Machine-learning estimates, not calculations

Compound & Space group & Case & Method & Result \\
\hline
4H-SiC & P63mc & Fe_C-O_C complex & surrogate HSE06 & stabilization energy of the pair in Fe_C(+1) + O_C(+2) → Fe_C–O_C(+3) -0.36 eV \\
baddeleyite-type HfO2 & - & As on Hf's site next to Mg on Hf's site & ML-HSE06 & binding energy (positive if they attract) (between neutral defects) 2.64 eV \\